Machine-learning estimates, not calculations

LaCu2(10-10)/Na(110) stack by ML-r²SCAN+rVV10 -> W_sep 1.2 J m-2
Ni3Se2(10-11)/BaCu2S2(100) stack by ML-r²SCAN+rVV10 (remark: this method failed a lab check: work of separation) -> W_sep 0.9 J m-2
P63/mmc Re(0001) on Pmmn RuB2(100) by ML-r²SCAN+rVV10 -> W_sep 4.9 J m-2
Fd-3m ZrMo2(110) on P-43m Cu3TaSe4(110) by ML-r²SCAN+rVV10 (remark: this method failed a lab check: work of separation) -> W_sep 2.8 J m-2
WB(001)/PtAl(100) stack by ML-r²SCAN+rVV10 -> W_sep 3.3 J m-2
MoP(10-10)/Ir(111) stack by ML-r²SCAN+rVV10 -> W_sep 4.2 J m-2
hexagonal C(0001)/YGa2(10-11) stack by ML-r²SCAN+rVV10 -> W_sep 0.3 J m-2
RuO2(110)/NbC(100) stack by ML-r²SCAN+rVV10 -> W_sep 2.1 J m-2